Estimated by a model fitted to DFT

Compound & Theory & Remark & Result \\
\hline
Na(110)/ε-TaN-structured TaN(10−11) & ML-estimated r2SCAN+rVV10 & this method has passed no lab check, and failed one on pairs that react & work of interfacial separation per unit area 1.42 J/m2 \\
I41md NbP(101) on Fm-3m CdF2(111) & ML-estimated r2SCAN+rVV10 & this method failed a lab check: work of separation & interface separation energy 1.23 J/m2 \\